{"formula": "1L-α-In2Se3 (tetrahedral In down)/NiTe2", "xc": "ML-r2SCAN+rVV10", "work of adhesion W_adh for rigid separation [J m-2]": 0.27}
{"formula": "In0.4375Al0.375Ga0.1875P/AlAs on GaAs(001)", "xc": "ML-HSE06+SOC", "remark": "this method failed a lab check", "CBO (AlAs − In0.4375Al0.375Ga0.1875P) [eV]": -0.05}
{"formula": "cubic GaHf3N4", "sg": "Pm-3m", "case": "(111) surface plane", "xc": "ML-r2SCAN+rVV10", "surface energy per unit area [J m-2]": 1.18}
{"formula": "rhombohedral Sr3AgUS6", "sg": "R-3c", "xc": "ML-HSE06", "predicted electronic band gap [eV]": 2.43}
{"formula": "junction between Al0.4375Ga0.5625As0.25Sb0.75 and In0.1875Al0.8125As0.5Sb0.5, (001) orientation, at the in-plane lattice constant of InP", "xc": "ML-HSE06+SOC", "remark": "this method failed a lab check", "VBO (Al0.4375Ga0.5625As0.25Sb0.75 − In0.1875Al0.8125As0.5Sb0.5) [eV]": 0.40}
{"formula": "SrLaMn2O6", "sg": "P21/m", "xc": "ML-r2SCAN+U", "formation energy [eV per atom]": -2.80}
{"formula": "rhombohedral Mg4S3", "sg": "R-3m", "xc": "ML-r2SCAN+rVV10, from the Fermi surface", "average Drude plasma frequency [eV]": 2.28}
{"formula": "BaCuSi2P3", "sg": "P21/m", "case": "Se on P's site, in the growth that favours it most", "xc": "ML-r2SCAN with HSE06 band edges", "remark": "further charges may be stable", "formation energy for E_F in the middle of the band gap [eV]": 1.47}